Learned estimates of DFT results for materials that may not exist (not first-principles results):

| compound | space group | system | functional | heat of solution from its element [eV] |
|---|---|---|---|---|
| W | Im-3m, No. 229 | dilute Se impurity | ML-r2SCAN | 3.00 |